Approximate values from a learned model for materials that may not exist.

CdSiAs₂(101) (I4̄2d) with a Rh₂P(100) (Fm3̄m) overlayer; ML-r2SCAN+rVV10 with HSE06 band edges (remark: this method failed a lab check); electron barrier: 0.9 eV
SiSe₂(110) (Ibam) with a V₂B₃(010) (Cmcm) overlayer; ML-r2SCAN+rVV10 with HSE06 band edges (remark: this method failed a lab check); electron barrier: 0.8 eV
SnSe(010) (Cmcm) with a TaS₂(0001) (P6₃/mmc) overlayer; ML-r2SCAN+rVV10 with HSE06 band edges (remark: this method failed a lab check); electron barrier: 0.6 eV
AlSb(100) (F4̄3m) with a NiSb₂(101) (Pnnm) overlayer; ML-r2SCAN+rVV10 with HSE06 band edges (remark: this method failed a lab check); electron barrier: 1.2 eV